Source of all values: a machine-learned model estimating the named method's output, not calculations or measurements. Some random noise has been added.

For the energy of segregation (dopant at the optimal interface site minus dopant in the semiconductor) for a single Zn atom replacing Si at the interface that Si(001) forms with TaC (rock salt) (remark: an idealized interface), the ML-estimated r2SCAN value is -1.90 eV.
The ML-estimated r2SCAN functional places the dopant segregation energy (positive if the dopant prefers the semiconductor interior to every interface site) for a single P atom replacing Si at the plane of contact between Er and Si(111) (remark: an idealized interface) at -1.2 eV.
In ML-estimated r2SCAN, the dopant segregation energy associated with the Te_Si substitutional defect placed at the amorphous In0.9P0.1O1.6-on-Si(001) interface (remark: an idealized interface; a learned potential made the glass) is -1.6 eV.
For the Pd_i defect at the YB12/Si(110) interface (remark: an idealized interface), the ML-estimated r2SCAN segregation energy is about -0.9 eV.
Here the best-site segregation energy (interface minus semiconductor interior) for Al on a host lattice site at the interface that SiGe(110) forms with Mn5Ge3 (Mn5Si3 type) (remark: an idealized interface) is given by ML-estimated r2SCAN as -0.9 eV.
Question: For Sb on a host lattice site placed at the V3Si-on-SiGe(110) interface (remark: an idealized interface), what is the segregation energy per dopant atom in ML-estimated r2SCAN? Answer: -1.2 eV.
In ML-estimated r2SCAN, the best-site segregation energy (interface minus semiconductor interior) associated with a single In atom replacing Ge in the interfacial region of Co (hcp)/Ge(110) (remark: an idealized interface) is -1.59 eV.
At the ML-estimated r2SCAN level, the bulk-to-interface segregation energy for Al at a site normally held by Si at an interface site in the Eu/Si(001) stack (remark: an idealized interface) is -0.8 eV.
In the ML-estimated r2SCAN description of B on a host lattice site sitting between the RuZn3 film and the Si(001) surface (remark: an idealized interface), the interfacial segregation energy is -0.8 eV.
In this work, the bulk-to-interface transfer energy (dopant energy at the best interface site minus that in the semiconductor) for the In-on-Si substitution at the boundary between Si(001) and a film of Ba (remark: an idealized interface) at the ML-estimated r2SCAN level is -1.5 eV.
In this work, the interface segregation energy for the Pd_i defect at the junction of NiSi2 and Ge(111) (remark: an idealized interface) at the ML-estimated r2SCAN level is -1.2 eV.
